{"compound": "HoPb2NaO6", "space_group": "Pmc21", "method": "ML-r2SCAN shifted to the HSE06 gap", "optical anisotropy Δn in the long-wavelength limit": 0.030}
{"compound": "a-Co68B26P6", "method": "ML-r2SCAN meta-GGA", "remark": "a learned potential made the glass", "bond length averaged over all bonds [angstrom]": 2.358}